Surrogate-model predictions

According to ML-predicted r²SCAN+rVV10, Os(0001) on Sr-ended SrVO3(001) (cubic perovskite structure) (remark: this method has passed no lab check, and failed one on pairs that react) has an ideal work of separation (W_sep) of 1.25 J/m². At the ML-predicted r²SCAN+rVV10 level, ThNiSn (110) grown on SrTe (100) shows a separation work of 0.87 J/m². According to ML-predicted r²SCAN+rVV10, In (101) grown on V3Sn (100) has a separation work of 2.17 J/m². According to ML-predicted r²SCAN+rVV10, YIr2 (100) grown on Ti (0001) has a separation work of 5.11 J/m².